Compound & Space group & Functional & Permittivity at 633 nm (ε2) \\
\hline
Pd$_{2}$PtGe & Fmmm, #69 & ML-DFT-r2SCAN & 32.1 \\
Ag$_{7}$Au$_{5}$ & Pbcn, #60 & ML-DFT-r2SCAN & 2.0 \\
LaNi9Ga2 & I41/amd & ML-DFT-r2SCAN & 23.1 \\
Ba2Ni3PdSb4 & P-4m2 & ML-DFT-r2SCAN & 8.4 \\